Output of a DFT surrogate for possibly hypothetical materials (not simulated directly)

1. Ti$_2$Sb$_2$O$_7$ in P3$_1$21: ML-r2SCAN+U shifted to the HSE06 gap direct optical absorption coefficient α at λ = 589 nm 0.0 per μm
2. CaY$_2$S$_4$ in Pnma, T = 300 K: ML-DFT-r2SCAN c-axis phonon thermal conductivity k$_{ph}$ 2.58 W/m-K
3. Mg$_4$Zr$_2$Al$_3$Pd$_3$Au$_2$ in P$\bar{3}$1m: ML-DFT-r2SCAN ε$_2$ at 2 eV excluding the intraband (Drude) term 18.3
4. CrGe$_2$Ir in P4/mmm: ML-DFT-r2SCAN (remark: probably metallic, and in good metals electrons carry most of the heat) amorphous limit of the lattice thermal conductivity 0.84 W/m-K